Surrogate-model predictions

corundum-type In2O3(0001)/La(001) interface by surrogate r2SCAN+rVV10 (remark: this method failed a lab check: a work of adhesion's change between two substrates) -> reversible work per unit area to separate the interface into two free surfaces 3.23 J/m^2